Approximate values: calculated results with some random noise added.

The predicted impurity energy at the interface relative to the Ge interior for substitutional As on Ge or Si sites at the Ge/Si0.25Ge0.75(001) interface (2D concentration of 1.59×10¹⁴ atoms per cm²) (remark: the alloy is an ordered stand-in), using approximate r2SCAN meta-GGA, is -0.1 eV.
Approximate HSE06 (VASP, unrelaxed) predicts the energy change on segregation from the bulk for wide sample 4 of the Si/amorphous Ti0.50Si0.50 junction with Si replaced by In at site 22 of the film (coordination shell of 8 Ti and 2 Si) to be about -0.8 eV.
The short answer is that the approximate HSE06 hybrid DFT band offset shift (In0.25Ga0.75N − GaN) for B_Ga or B_In at the In0.25Ga0.75N/GaN(0001) interface (2D concentration of 2.85×10¹⁴ atoms per cm²) is -0.17 eV.
Entry for the phosphorus impurity occupying silicon site 2 in plane 4, surrounded by 4 Si, at an amorphous Co0.50Si0.50 contact on silicon (sample 1): approximate r²SCAN (Ansatz, unrelaxed) energy change on segregation from the bulk = -0.49 eV.
Result for Ga for Si in plane 3 (site 1, with 2 Ge and 2 Si as neighbours) at a contact of amorphous Ti0.50(Si,Ge)0.50 on Si0.5Ge0.5, sample 3, approximate r²SCAN (VASP, relaxed, k points: 4) level, energy change on segregation from the bulk: about -0.43 eV.
In the approximate HSE06 hybrid DFT description of a complex of a Mo vacancy and a H interstitial defect (V_{Mo}–H_{i}) in molybdenite (MoS2) (P63/mmc), the complex binding energy (positive if bound) for neutral defects is 2.49 eV.
